These calculated values have been blurred a little, so none is exact.

For the Ge–Si0.15625Ge0.78125Sn0.0625 heterointerface, pseudomorphic on Ge(001), approximate HSE06 + spin-orbit coupling gives the band offset CBM(Si0.15625Ge0.78125Sn0.0625) − CBM(Ge) as about 0.10 eV.
In approximate r²SCAN+rVV10, the ideal work of separation (unrelaxed) associated with the NiSi2 (110)–1L-h-BN interface is about 0.04 J/m^2.
For a system consisting of the Sn_Si defect coordinated to 2 Ge and 2 Si at site 1 in plane 3 of Si0.5Ge0.5/a-Ti0.50(Si,Ge)0.50 junction sample 15, the approximate HSE06 + spin-orbit coupling segregation energy E_seg from the bulk is about 0.11 eV.
Using approximate r²SCAN, we find that the work of separation W_sep without relaxation for a W3Be/amorphous ZrO2 stack (remark: a learned potential made the glass) is 2.73 J/m^2.
For reference, the approximate HSE06 complex binding energy for neutral pair from neutral constituents (> 0 is attractive) for the Mg_Hf–La_Hf complex in ordered Hf0.5Zr0.5O2 (#7, long-range-ordered alloy) (remark: the host may rearrange around Mg_Hf(0)) is 1.23 eV.
For diffusion of oxygen-site nitrogen via oxygen vacancies in rhombohedral AlLaO3 (1+ charge state), the peak energy of the highest guest-atom jump expected from approximate HSE06 is about 1.6 eV.
With the approximate r²SCAN (Ansatz, on VASP's structure, k points: 4) functional, the segregation energy E_seg from the bulk for a-Ni0.50Si0.50/Si (contact sample 3, dopant: Se_Si, plane 1, site 1, NN: 4 Si) works out to -1.5 eV.
Within approximate r²SCAN+rVV10 with HSE06 band edges, the band offset CBM(Ba3SiO5) − CBM(RuP2) for a film of tetragonal Ba3SiO5 (110) on orthorhombic RuP2 (010) comes to 2.24 eV.
For the change in electron Schottky barrier height for a-Ti0.50Si0.50/Si (contact sample 7, dopant: Ga_Si, plane 4, site 4, NN: 4 Si), the approximate r²SCAN (VASP, relaxed) value is about 0.71 eV.
Estimated (5+/4+) defect level above the top of the valence band for the N_O–La_Hf complex in baddeleyite-type HfO2 (remark: La_Hf–N_O(+5) may not be converged; La_Hf–N_O(+4) may not be converged; the host may rearrange around La_Hf–N_O(+4)) (approximate r²SCAN): -0.4 eV.
Question: For a-Ti0.50Si0.50/Si (contact sample 11, dopant: Al_Si, plane 4, site 1, NN: 4 Si), what is the change in electron Schottky barrier height in approximate r²SCAN (VASP, relaxed, force limit: 0.01)? Answer: 0.48 eV.
For the band offset VBM(In0.5Al0.5As) − VBM(In0.5Ga0.5As) for the interface between In0.5Al0.5As and the In0.5Ga0.5As(001) substrate, the approximate HSE06 value is about -0.26 eV.
Note on sample 1 of the junction between amorphous Co0.50Si0.50 and the underlying Si with one B atom in an interstice of the film (site 1, coordination shell of 1 Co and 3 Si): segregation energy E_seg from the bulk with approximate HSE06 + spin-orbit coupling is about -1.2 eV.
[approximate HSE06] The migration energy along [0 0 1] for migration of the potassium interstitial in α-quartz GeO2 (1+ charge state) is about 0.03 eV.
Approximate r²SCAN puts the (0/-) defect level above the top of the valence band for a Ta_Hf center in HfO2 (#29) at about 4.16 eV.
When an interstitial hydrogen atom at the interface of In0.25Ga0.75N grown on (0001)-oriented GaN (0.95 × 10¹⁴ atoms per square centimeter) is treated with approximate r²SCAN, the energy to transfer the dopant from the In0.25Ga0.75N interior to the interface is -0.11 eV.
The entry for the P_N–Ge_Ga complex in wurtzite GaN (#186) records the approximate r²SCAN lowest total energy found for defects 3.73 Å apart minus that of the nearest pair in the +1 charge state as 0.02 eV.
For the 2D heterostructure MoSi2N4/Mo0.5W0.5Se2 (remark: this method failed a lab check: barrier for holes), the approximate r²SCAN+rVV10 with HSE06 band edges band offset VBM(Mo0.5W0.5Se2) − VBM(MoSi2N4) is 0.4 eV.
